Output of a DFT surrogate for possibly hypothetical materials (not first-principles results)

ML-r2SCAN gives AcHgIO6 (P312) a shear modulus of 34 GPa. ML-RPBE predicts that the YCo3Si2 (20-21) surface (P6/mmm) has an energy of oxygen adsorption with the revised Perdew–Burke–Ernzerhof (RPBE) functional of -1.4 eV. ML-r2SCAN predicts that the ZnO(10-10)/ZrPd3 interface has a specific interfacial energy of 0.2 J m⁻². ML-r2SCAN predicts that Zr3InS (C2/m) has an enthalpy of formation of -0.9 eV per atom.